# Estimates from a network trained on simulations for real and hypothetical materials (not calculations)

With ML-r2SCAN, we obtain for Ga₁₂Pt₆Sr [R3̄m] a formation energy of -0.6 eV per atom. With ML-r2SCAN, we obtain for MoZnO₃F₂ [P2₁/m] a shear modulus of 38 GPa. With ML-r2SCAN, we obtain for BaSrMgSeO6 [P1] (remark: without LO-TO splitting) a highest zone-center phonon of 746 cm⁻¹. With ML-r2SCAN, we obtain for Ga₅PdNd₃O₁₄ [P321] an electron effective mass of 6 electron masses. With ML-r²SCAN+rVV10, we obtain for orthorhombic KNbO₃(010) on a rhombohedral SrNiF₆(112̄0) substrate (remark: this method failed a lab check) a work of separation of 0.9 J/m². Calculations on CsNa2Li4B7O14 [P-1] (at 300 K) with ML-r2SCAN yield an isotopically pure lattice thermal conductivity of 1.3 W/(m K). With ML-r²SCAN+rVV10, we obtain for the (001) AgZr₂ surface [I4/mmm] a work function of 4.2 eV. Calculations on Hᵢ in VCuO₃ [R3̄] with an ML model of the study of a defect (r²SCAN, against HSE06's band edges) (remark: further charges may be stable) yield a defect's formation energy in mid-gap, under the growth that favours it of 0.8 eV. Calculations on NiPd₂Sm₂ [P4/mbm] with ML-r2SCAN yield a phonon-limited resistivity at 300 K of 33 μΩ cm. Calculations on Sc5Ta2B13 [Cmcm] with ML-r2SCAN yield a predicted band gap of 0.0 eV. With ML-r2SCAN, we obtain for Mn in Cu at 450 K a free energy of segregation to grain boundaries of -0.2 eV. With ML-r2SCAN, we obtain for V₂TbTl₂RbO₈ [P3̄m1] (remark: without LO-TO splitting) a highest zone-center phonon of 946 cm⁻¹. Calculations on a Si channel with an a-Y₀.₆Si₀.₄O₁.₇ dielectric with ML-r²SCAN with hybrid band edges (remark: a learned potential made the glass; this method failed a lab check) yield an electron barrier of 2.1 eV. Calculations on the (312) ThGa₂₅Pb₂SbSe₂₇ surface [Cm] with ML-RPBE yield an adsorption energy of N by RPBE of 0.5 eV. Calculations on CdRuFe₄ [F4̄3m] with ML-r2SCAN yield a formation energy of 0.2 eV per atom. Calculations on Pb(111) deposited on Sr-terminated SrSnO₃(010) with ML-r²SCAN+rVV10 with HSE06 band edges yield an electron barrier of 0.6 eV.